Output of a DFT surrogate for materials that may not exist

When In10Te2Pb3S20 in Cmcm, #63 is calculated with ML-DFT (r2SCAN) (remark: without LO-TO splitting), the highest zone-center phonon is 357 cm⁻¹.
When AgIn2SbSe2 in I-4m2, #119 is calculated with ML-r²SCAN+rVV10 (remark: without LO-TO splitting), the highest zone-center phonon is 196 cm⁻¹.
We ran ML-r²SCAN+rVV10 on C10H12BrNO2 in P2_1, #4 (remark: without LO-TO splitting) and found that its highest zone-center phonon is 3254 cm⁻¹.
When In5Pd2O12 (indium palladium oxide) in C2/m, #12 is calculated with ML-DFT (r2SCAN) (remark: without LO-TO splitting), the highest zone-center phonon is 668 cm⁻¹.
When CaSc3(BO3)4 in R32, #155 is calculated with ML-DFT (r2SCAN) (remark: without LO-TO splitting), the highest zone-center phonon is 1264 cm⁻¹.
When PbY2Si2S8 in Cc, #9 is calculated with ML-r²SCAN+rVV10 (remark: without LO-TO splitting), the highest zone-center phonon is 571 cm⁻¹.
We ran ML-DFT (r2SCAN) on Cs2O2 in Cmce (remark: without LO-TO splitting) and found that its highest zone-center phonon is 814 cm⁻¹.
When Ce2S2BrCl in P2_1, #4 is calculated with ML-r²SCAN+U (remark: without LO-TO splitting), the highest zone-center phonon is 299 cm⁻¹.
We ran ML-r²SCAN+U on SrCu2(P2O7)2 in P4/nmm, #129 (remark: without LO-TO splitting) and found that its highest zone-center phonon is 1250 cm⁻¹.
We ran ML-r²SCAN+rVV10 on ZnGeSb2 in I-42d (remark: without LO-TO splitting) and found that its highest zone-center phonon is 234 cm⁻¹.
When DyMoO4Cl in C2/m, #12 is calculated with ML-DFT (r2SCAN) (remark: without LO-TO splitting), the highest zone-center phonon is 971 cm⁻¹.
When HfTh2P6O21 in P2_1/c, #14 is calculated with ML-B3LYP (remark: without LO-TO splitting), the highest zone-center phonon is 1310 cm⁻¹.